A fitted model's guesses for possibly hypothetical materials (not calculations).

Within ML-DFT-r2SCAN, the (001) surface plane of C4H4N2O3 (P21/c) (from the bulk band edges) is found to have an ionization potential (IP) of 6.6 eV.

MnTe3N2Cl4 (P-1) was studied in ML-r²SCAN+rVV10, where its mh equals 4 m_e.